ML-r2SCAN predicts that Ru on 3C-SiC(110) has an interfacial energy σ of 2.3 J/m².

ML-r2SCAN predicts that IrSi on InGaP2(110) has an interfacial energy σ of 1.2 J/m².

ML-r2SCAN gives a MgEr/BeTe (001) stack an interfacial energy σ of -0.8 J/m².

ML-r2SCAN gives a RhBi/InGaAs<sub>2</sub> (001) stack an interfacial energy σ of 0.6 J/m².

ML-r2SCAN gives a PdGa<sub>5</sub>/ZnO (000-1) stack an interfacial energy σ of 0.5 J/m².

ML-r2SCAN predicts that Cr3Si on AlGaAs2(110) has an interfacial energy σ of 2.1 J/m².

ML-r2SCAN gives an YRh/O-terminated diamond (111) stack an interfacial energy σ of -5.8 J/m².

ML-r2SCAN predicts that an YB<sub>2</sub>/In<sub>2</sub>AsP (001) stack has an interfacial energy σ of 0.1 J/m².

ML-r2SCAN gives a GdB<sub>6</sub>/InGaP<sub>2</sub> (110) stack an interfacial energy σ of 0.8 J/m².

ML-r2SCAN predicts that Rh3Se8 on CdS(0001) has an interfacial energy σ of 0.6 J/m².

ML-r2SCAN gives a ScCu/AlN (0001) stack an interfacial energy σ of 1.2 J/m².

ML-r2SCAN gives a Hf<sub>5</sub>Sn<sub>3</sub>/6H-SiC (000-1) stack an interfacial energy σ of 1.5 J/m².

ML-r2SCAN gives a PtIn<sub>2</sub>/c-BN (001) stack an interfacial energy σ of 5.1 J/m².

ML-r2SCAN gives ScAu on GaAs(001) an interfacial energy σ of 0.0 J/m².

ML-r2SCAN gives an YB<sub>2</sub>/GaN (10-10) stack an interfacial energy σ of 1.0 J/m².

ML-r2SCAN gives a RhSn<sub>2</sub>/Cd<sub>2</sub>SeTe (001) stack an interfacial energy σ of 0.7 J/m².

ML-r2SCAN gives a Ru<sub>2</sub>Si/AlGaAs<sub>2</sub> (110) stack an interfacial energy σ of 1.0 J/m².

ML-r2SCAN gives a Mg<sub>2</sub>Cu/Ge (001) stack an interfacial energy σ of 0.5 J/m².

ML-r2SCAN gives NbS on AlN(0001) an interfacial energy σ of 1.4 J/m².

ML-r2SCAN gives a CaSn<sub>3</sub>/CdZnTe<sub>2</sub> (110) stack an interfacial energy σ of -0.4 J/m².

ML-r2SCAN predicts that a LaB<sub>6</sub>/CdS (0001) stack has an interfacial energy σ of -0.1 J/m².

ML-r2SCAN predicts that a ScSb/BP (110) stack has an interfacial energy σ of 1.3 J/m².

ML-r2SCAN gives a TiIr/AlN (0001) stack an interfacial energy σ of 1.9 J/m².

ML-r2SCAN predicts that a TiAl/Ge (111) stack has an interfacial energy σ of 0.3 J/m².